Within ML-r²SCAN, CuNi8 (space group I4/mmm, tetragonal) is found to have a rms Fermi velocity of 3.9 ×10⁵ m/s.

Hf6TaVCrRu7 (space group P-6, hexagonal) was studied in ML-r²SCAN, where its rms Fermi velocity equals 3.9 ×10⁵ m/s.

Within ML-r2SCAN+rVV10, Nb5Ni2Pt3S20 (space group C2/m, monoclinic) is found to have a rms Fermi velocity of 3.0 ×10⁵ m/s.

Within ML-r²SCAN, NiNb4K8 (space group P63/mmc) is found to have a rms Fermi velocity of 2.3 ×10⁵ m/s.

Zr7ScAlGa7Pd8 (space group Pm) was studied in ML-r²SCAN, where its rms Fermi velocity equals 3.0 ×10⁵ m/s.

MnSb2Ag (space group P-1, triclinic) was studied in ML-r²SCAN, where its rms Fermi velocity equals 5.6 ×10⁵ m/s.

La3YMg4 (space group Pmm2, orthorhombic) was studied in ML-r²SCAN, where its rms Fermi velocity equals 2.6 ×10⁵ m/s.

Ag3Sn5Se4S5 (space group C2/m, monoclinic) was studied in ML-r2SCAN+rVV10, where its rms Fermi velocity equals 4.8 ×10⁵ m/s.

Within ML-r²SCAN, AuSc4Si3 (space group P63/mmc) is found to have a rms Fermi velocity of 2.8 ×10⁵ m/s.

Sc3AgAu2 (space group Pmc2_1, orthorhombic) was studied in ML-r²SCAN, where its rms Fermi velocity equals 3.0 ×10⁵ m/s.

MgZr15GaNi4Ru12 (space group C2/m, monoclinic) was studied in ML-r²SCAN, where its rms Fermi velocity equals 3.6 ×10⁵ m/s.

Within ML-r²SCAN, La2MnZn (space group Fm-3m, cubic) is found to have a rms Fermi velocity of 3.6 ×10⁵ m/s.